Sr₀.₅Pb₀.₅Zr₀.₇₅Ti₀.₂₅O₃/KNbO₃, strained to NdScO₃ (001) was studied in an ML model of a dielectric-dependent hybrid with spin–orbit coupling (remark: this method failed a lab check), where its electron barrier from the first layer into the second equals -1.46 eV. Within ML-DFT-r2SCAN, FeNi₂B₄ (space group Pmmm) is found to have a shear modulus of 133 GPa. ZnNaO₂ (space group C2/m) was studied in ML-r²SCAN+U+rVV10, where its shear modulus equals 35.4 GPa. Within ML-DFT-r2SCAN, Be₆Mg₃B₄Se₁₅ (space group Cc) (300 K) is found to have an isotopically pure lattice thermal conductivity of 8.6 W/(m K). An arsenic vacancy (V(As)) in Ga₄Sb₃As (space group P4̄3m) was studied in ML-DFT-HSE06 (remark: further charges may be stable), where its transition level above valence band (+1/0) equals 0.34 eV. Within ML-HSE06 with spin–orbit coupling, InₓGa₁₋ₓP (x = 0.9375)/InₓGa₁₋ₓP (x = 0.3125), strained to AlAs₀.₉₃₇₅P₀.₀₆₂₅ (001) (remark: this method failed a lab check) is found to have a hole barrier from the first layer into the second of 0.09 eV. the Ti₈C₅ (0001) [R3̄m]/ScNbO₄ (010) [P2/c] contact was studied in ML-r²SCAN+rVV10 with HSE06 band edges (remark: this method failed a lab check), where its electron barrier equals 0.72 eV. ZnMnSO6 (space group P-31c) was studied in ML-r²SCAN+U, where its hole mass equals 3.5 m_e.